Source of all values: a machine-learned model estimating the named method's output, not calculations or measurements. Some random noise has been added.

At the ML-estimated r²SCAN level, the relaxed adhesion energy (work per area to split the interface, minimized over which surface keeps the impurity) for the In (101)/MgB2 (10-11) interface with 8.9e14 Cl atoms per square centimetre (remark: not checked against measurements) is 0.2 J m⁻².
ML-estimated HSE06 puts the binding energy E_b for neutral defects (isolated defects minus complex) for H on O's site next to Ta on Hf's site in monoclinic HfO2 (P21/c) at 2.2 eV.
For an interface between W (bcc) and Si (111) containing the Nb_i defect (remark: an idealized interface), the ML-estimated r²SCAN interface segregation energy (referenced to the dopant inside the semiconductor, negative if the best interface site attracts it) is -2.05 eV.
When the YSi/SiGe (110) heterointerface hosting In occupying one Si site (remark: an idealized interface) is treated with ML-estimated r²SCAN, the dopant segregation energy (best interface site relative to the semiconductor interior, negative if the interface is preferred) is -0.4 eV.
In ML-estimated r2SCAN+rVV10, the relaxed interfacial work of separation associated with an interface holding 13.5 Mn atoms per square nanometre between Cu (111) and LiTaO3 (10-10) (remark: this method failed a lab check: a work of adhesion's change between two substrates) is about 1.88 J m⁻².
For the B–Y complex (B(i)–Y(Si)) in elemental silicon-I, the binding energy (positive if bound) for neutral pair from neutral constituents at the ML-estimated HSE06 level of theory is 3.8 eV.
ML-estimated HSE06 interstitial trapping energy for diamond-cubic Ge (Fd-3m) containing an extra Cu atom between lattice sites attached to the dopant-decorated vacancy GaV (remark: all defects neutral): about 3.39 eV.
According to ML-estimated r²SCAN, the interfacial segregation energy for the O_i defect placed at the V4As3-on-Si (111) interface (remark: an idealized interface) equals about -0.3 eV.
With the ML-estimated r²SCAN functional, the segregation energy (energy change on moving the dopant from inside the semiconductor to its most stable interface site) for an interstitial vanadium atom at the buried interface of C49-TiSi2 (C49)-covered SiGe (110) (remark: an idealized interface) works out to -2.23 eV.
The ML-estimated r²SCAN result for the interface segregation energy of amorphous Hf0.9Si0.1O1.45N0.36 on SiGe (100) with a substitutional S atom at the interface (remark: an idealized interface; a learned potential made the glass) is -1.20 eV.
The ML-estimated HSE06 prediction for the E_bind for neutral pair from neutral constituents (energy cost of separating the pair) of copper incorporated on the aluminum sublattice complexed with palladium incorporated on the aluminum sublattice in alpha-aluminum(III) oxide is about 1.2 eV.
